Surrogate-model predictions for possibly hypothetical materials (not simulated directly)

monoclinic TaPO5 in No. 15 | ML-r2SCAN meta-GGA | predicted hydrostatic deformation potential of the gap (dE_g/dlnV): -4.3 eV
monoclinic Rh4Sb2S9 in No. 15 | ML-r²SCAN+rVV10 | predicted hydrostatic deformation potential of the gap (dE_g/dlnV): 1.0 eV
AgIn3As2Te2 in Pmn21 | ML-r²SCAN+rVV10 | predicted hydrostatic deformation potential of the gap (dE_g/dlnV): -3.3 eV
Tl3AsO4 in P63 | ML-r2SCAN meta-GGA | predicted hydrostatic deformation potential of the gap (dE_g/dlnV): 2.3 eV
cubic CuInCr4S8 in No. 216 | ML-r2SCAN meta-GGA | predicted hydrostatic deformation potential of the gap (dE_g/dlnV): 1.0 eV
tetragonal Ba2Sr4N3I3 in No. 88 | ML-r²SCAN+rVV10 | predicted hydrostatic deformation potential of the gap (dE_g/dlnV): 1.6 eV
orthorhombic Li2Ca2(CO3)3 in No. 38 | ML-r2SCAN meta-GGA | predicted hydrostatic deformation potential of the gap (dE_g/dlnV): -1.1 eV
tetragonal K4ThW4O16 in No. 88 | ML-r2SCAN meta-GGA | predicted hydrostatic deformation potential of the gap (dE_g/dlnV): -0.5 eV
tetragonal Sn5TeSe4 in No. 79 | ML-r²SCAN+rVV10 | predicted hydrostatic deformation potential of the gap (dE_g/dlnV): 4.0 eV
triclinic C16H10Br2F4P6O2 in No. 2 | ML-r²SCAN+rVV10 | predicted hydrostatic deformation potential of the gap (dE_g/dlnV): 1.0 eV
monoclinic BiGa2BTe6 in No. 15 | ML-r2SCAN meta-GGA | predicted hydrostatic deformation potential of the gap (dE_g/dlnV): 2.4 eV
monoclinic CaLaTiWO6 in No. 7 | ML-r²SCAN+U | predicted hydrostatic deformation potential of the gap (dE_g/dlnV): 1.9 eV
PdF4 in Cmmm | ML-r²SCAN+rVV10 | predicted hydrostatic deformation potential of the gap (dE_g/dlnV): 0.1 eV
cubic Mg4Se3S in No. 215 | ML-r2SCAN meta-GGA | predicted hydrostatic deformation potential of the gap (dE_g/dlnV): -4.6 eV
triclinic C12H18O2 in No. 2 | ML-r²SCAN+rVV10 | predicted hydrostatic deformation potential of the gap (dE_g/dlnV): 1.2 eV